Estimates for ideal, clean interfaces

film of Sn (100) on LiYF4 (112); surrogate r2SCAN+rVV10 (remark: this method failed a lab check: a work of adhesion's change between two substrates); interface separation energy: 0.28 J m-2
film of CuZn (110) on Ta-terminated Ta2AlC (0001); surrogate r2SCAN+rVV10 (remark: this method has passed no lab check, and failed one on pairs that react); interface separation energy: 3.95 J m-2
hexagonal TaB2 (10-12) with a tetragonal YSi2 (001) overlayer; surrogate r2SCAN+rVV10; work of separation per unit area: 3.02 J m-2
tetragonal Sn (100) with an orthorhombic FeAl6 (001) overlayer; surrogate r2SCAN+rVV10; work of separation per unit area: 1.61 J m-2
cubic LaMg2 (111) with a γ′-Cu3Al (021) overlayer; surrogate r2SCAN+rVV10; work of separation per unit area: 2.34 J m-2
cubic Ge (110) with a trigonal ZrTe2 (0001) overlayer; surrogate r2SCAN+rVV10 (remark: this method failed a lab check: work of separation); work of separation per unit area: 0.38 J m-2
SnSe (010) (Cmcm) with a cubic ScAl3 (110) overlayer; surrogate r2SCAN+rVV10 (remark: this method failed a lab check: work of separation); work of separation per unit area: 1.11 J m-2
cubic BaSnO3 (110) with a hexagonal LaGa2 (10-12) overlayer; surrogate r2SCAN+rVV10 (remark: this method failed a lab check: work of separation); work of separation per unit area: 2.28 J m-2